These calculated values have been blurred a little, so none is exact

Crystal	Case	Functional	Remark	Transition level (0/−2) below E_c [eV]
sapphire (Al2O3)	chlorine–calcium defect pair (ClO–CaAl)	approximate HSE06 hybrid DFT	Ca_Al–Cl_O(-2) has rearranged away from the named sites; the host may rearrange around Ca_Al–Cl_O(-2); at or just beyond a band edge in HSE06	0.11